Compound; Method; Remark; Separation work [J/m²]
Bi(0001) coating on LiTaO3(10−10) (lithium niobate structure); ML-r2SCAN+rVV10; this method failed a lab check; 0.30
Mo(110) coating on Y-terminated YB2(11−21) (aluminium diboride structure); ML-r2SCAN+rVV10; this method failed a lab check; 3.08
K(110) coating on HfN(110) (rock salt structure); ML-r2SCAN+rVV10; this method failed a lab check; 1.20
CoAl(110) coating on La2SiO5(100) (X1 oxyorthosilicate structure); ML-r2SCAN+rVV10; this method failed a lab check; 1.06
NiAl(110) coating on PtCoO2(11−20) (delafossite structure); ML-r2SCAN+rVV10; this method failed a lab check; 2.69
Pb(111) coating on NaF(001) (rock salt structure); ML-r2SCAN+rVV10; this method failed a lab check; 0.25
Co(0001) coating on OsO2(101) (rutile structure); ML-r2SCAN+rVV10; this method failed a lab check; 2.80
AgMg(110) coating on B-terminated Mo2B(001) (CuAl2 structure); ML-r2SCAN+rVV10; this method failed a lab check; 2.54